# ML estimates (not simulated directly)

ML-r²SCAN run on BaIn6Sn in P4/mmm finished: reflectivity (550 nm) = 66.0 %
ML-r²SCAN run on RuSi3P2 in P1 finished: lattice vibrational free energy at 100 K = 59.1 meV atom⁻¹